# A fitted model's guesses for materials that may not exist (not first-principles results)

With ML-r2SCAN, quasi-harmonic to first order, we obtain for MgNi2Sb (space group Fm-3m) a mean linear thermal expansion coefficient at room temperature from r2SCAN of 22.9 ×10⁻⁶ K⁻¹.
Calculations on Al6Sb2N (space group P4/mmm) with ML-r2SCAN, quasi-harmonic to first order yield a mean linear thermal expansion coefficient at room temperature from r2SCAN of 15.5 ×10⁻⁶ K⁻¹.
With ML-DFT (r2SCAN), we obtain for N6Ta2Ti3 (space group I4/mmm, tetragonal) an average linear thermal expansivity at room temperature of 7.7 ×10⁻⁶ K⁻¹.
Calculations on AlLa2Te (space group Cmcm, orthorhombic) with ML-r2SCAN+rVV10, quasi-harmonic to first order yield a mean linear thermal expansion coefficient at room temperature from r2SCAN of 10.6 ×10⁻⁶ K⁻¹.
With ML-r2SCAN, quasi-harmonic to first order, we obtain for Ga2Se4Zn (space group I-4, tetragonal) a mean linear thermal expansion coefficient at room temperature from r2SCAN of 9.0 ×10⁻⁶ K⁻¹.
With ML-r2SCAN+U, we obtain for Mn3Ni3O12S2 (space group I4/m, tetragonal) an average linear thermal expansivity at room temperature of 9.2 ×10⁻⁶ K⁻¹.
Calculations on B4InTa3 (space group I4_1/amd, tetragonal) with ML-DFT (r2SCAN) yield an average linear thermal expansivity at room temperature of 6.9 ×10⁻⁶ K⁻¹.
With ML-DFT (r2SCAN), we obtain for Al6Ba8O21Sr4 (space group P-1, triclinic) an average linear thermal expansivity at room temperature of 11.4 ×10⁻⁶ K⁻¹.
Calculations on Al9Ga4In3P12Sb4 (space group Pbam, orthorhombic) with ML-r2SCAN+rVV10 yield an average linear thermal expansivity at room temperature of 5.0 ×10⁻⁶ K⁻¹.
Calculations on Al5Co2Mg9Pr3 (space group Cmmm, orthorhombic) with ML-DFT (r2SCAN) yield an average linear thermal expansivity at room temperature of 15.3 ×10⁻⁶ K⁻¹.
With ML-DFT (r2SCAN), we obtain for Al3S4 (space group C2/m, monoclinic) an average linear thermal expansivity at room temperature of 13.2 ×10⁻⁶ K⁻¹.
With ML-DFT (r2SCAN), we obtain for MgO4Y2 (space group Ccce, orthorhombic) an average linear thermal expansivity at room temperature of 10.2 ×10⁻⁶ K⁻¹.
Calculations on C21Cs2Ga2SrTe4 (space group P2/m, monoclinic) with ML-r2SCAN+rVV10, quasi-harmonic to first order yield a mean linear thermal expansion coefficient at room temperature from r2SCAN of 11.1 ×10⁻⁶ K⁻¹.
With ML-r2SCAN, quasi-harmonic to first order, we obtain for Fe9Si (space group I41/a) a mean linear thermal expansion coefficient at room temperature from r2SCAN of 11.5 ×10⁻⁶ K⁻¹.
Calculations on Ge3SbSc8Te4 (space group R-3m, rhombohedral) with ML-r2SCAN, quasi-harmonic to first order yield a mean linear thermal expansion coefficient at room temperature from r2SCAN of 11.7 ×10⁻⁶ K⁻¹.
Calculations on MgGa (space group Pnma) with ML-DFT (r2SCAN) yield an average linear thermal expansivity at room temperature of 20.3 ×10⁻⁶ K⁻¹.
Calculations on Ag4Co6Sc (space group R-3m, rhombohedral) with ML-r2SCAN, quasi-harmonic to first order yield a mean linear thermal expansion coefficient at room temperature from r2SCAN of 15.5 ×10⁻⁶ K⁻¹.
With ML-r2SCAN, quasi-harmonic to first order, we obtain for La2O6Te (space group P2/c, monoclinic) a mean linear thermal expansion coefficient at room temperature from r2SCAN of 6.8 ×10⁻⁶ K⁻¹.
Calculations on Li4Sr3Sn2N6 (space group C2/m) with ML-r2SCAN, quasi-harmonic to first order yield a mean linear thermal expansion coefficient at room temperature from r2SCAN of 14.2 ×10⁻⁶ K⁻¹.
Calculations on CoNiZnZr2 (space group Cmmm, orthorhombic) with ML-DFT (r2SCAN) yield an average linear thermal expansivity at room temperature of 9.8 ×10⁻⁶ K⁻¹.
With ML-r2SCAN, quasi-harmonic to first order, we obtain for Bi3O3P (space group P6_3/m, hexagonal) a mean linear thermal expansion coefficient at room temperature from r2SCAN of 13.4 ×10⁻⁶ K⁻¹.
Calculations on Fe2InZr (space group Fm-3m, cubic) with ML-DFT (r2SCAN) yield an average linear thermal expansivity at room temperature of 12.7 ×10⁻⁶ K⁻¹.
With ML-r2SCAN, quasi-harmonic to first order, we obtain for BaMnP2Sn (space group Pm, monoclinic) a mean linear thermal expansion coefficient at room temperature from r2SCAN of 14.6 ×10⁻⁶ K⁻¹.
Calculations on Ga10Mg5Sn2Sr5 (space group P4/mmm, tetragonal) with ML-r2SCAN, quasi-harmonic to first order yield a mean linear thermal expansion coefficient at room temperature from r2SCAN of 19.9 ×10⁻⁶ K⁻¹.
Calculations on Fe3WO6 (space group R-3) with ML-r2SCAN+U yield an average linear thermal expansivity at room temperature of 8.8 ×10⁻⁶ K⁻¹.
Calculations on hexagonal perovskite Ba5Nb4O15 with ML-DFT (r2SCAN) yield an average linear thermal expansivity at room temperature of 12.9 ×10⁻⁶ K⁻¹.
Calculations on Al10Ga2O17 (space group R3m, rhombohedral) with ML-r2SCAN, quasi-harmonic to first order yield a mean linear thermal expansion coefficient at room temperature from r2SCAN of 5.0 ×10⁻⁶ K⁻¹.
With ML-r2SCAN+rVV10, we obtain for La5S2Se5 (space group C2/m, monoclinic) an average linear thermal expansivity at room temperature of 11.2 ×10⁻⁶ K⁻¹.
With ML-DFT (r2SCAN), we obtain for KLiO4Zn3 (space group Cm, monoclinic) an average linear thermal expansivity at room temperature of 11.3 ×10⁻⁶ K⁻¹.
Calculations on CrFe3Os4 (space group Amm2) with ML-r2SCAN, quasi-harmonic to first order yield a mean linear thermal expansion coefficient at room temperature from r2SCAN of 7.3 ×10⁻⁶ K⁻¹.
Calculations on Al2BaO6Zn2 (space group P1, triclinic) with ML-DFT (r2SCAN) yield an average linear thermal expansivity at room temperature of 6.8 ×10⁻⁶ K⁻¹.
With ML-r2SCAN, quasi-harmonic to first order, we obtain for Ge3Ni4SiY2 (space group P-4m2, tetragonal) a mean linear thermal expansion coefficient at room temperature from r2SCAN of 11.5 ×10⁻⁶ K⁻¹.